Surrogate-model predictions for known or invented materials.

Calculations on Ge3As3P [#5] (300 K) with ML-r²SCAN+rVV10 yield an isochoric heat capacity per unit volume of 1.66 MJ/(m³ K).

Calculations on Zn14AlAs [#89] with ML-DFT-r2SCAN (remark: probably metallic, and in good metals electrons carry most of the heat) yield a minimum lattice contribution to the thermal conductivity of 0.684 W m⁻¹ K⁻¹.